Surrogate-model predictions

crystal & method & remark & result \\
\hline
Pm$\bar{3}$m NiAl(110)/Pm$\bar{3}$n V$_{3}$Ge(110) & ML-predicted r2SCAN+rVV10 & - & ideal work of separation (W$_{sep}$) 4.4 J m⁻² \\
I4/mmm NbGa$_{3}$(112)/C2/m Ta$_{2}$Te$_{3}$(20$\bar{1}$) & ML-predicted r2SCAN+rVV10 & - & ideal work of separation (W$_{sep}$) 0.8 J m⁻² \\
AgMg(110) bonded to MgWO$_{4}$(010) & ML-predicted r2SCAN+rVV10 & this method failed a lab check: a work of adhesion's change between two substrates & separation work 0.7 J m⁻² \\
Cu3Au(111) on ZnO(10−10) (wurtzite structure) & ML-predicted r2SCAN+rVV10 & this method failed a lab check: a work of adhesion's change between two substrates & separation work 1.5 J m⁻² \\
I4$_{1}$/amd ZrSiO$_{4}$(100)/Fm$\bar{3}$m KBr(110) & ML-predicted r2SCAN+rVV10 & - & ideal work of separation (W$_{sep}$) 0.4 J m⁻² \\
P63/mmc Pm(0001) on Pm-3m ZrRh3(111) & ML-predicted r2SCAN+rVV10 & - & ideal work of separation (W$_{sep}$) 3.7 J m⁻² \\
Pnnm FeSe$_{2}$(010)/P3$_{1}$21 AlAsO$_{4}$(01$\bar{1}$2) & ML-predicted r2SCAN+rVV10 & - & ideal work of separation (W$_{sep}$) 0.7 J m⁻² \\
I4/mmm WSi2(110) on I4/m Ga2Te5(100) & ML-predicted r2SCAN+rVV10 & this method failed a lab check: work of separation & ideal work of separation (W$_{sep}$) 1.5 J m⁻² \\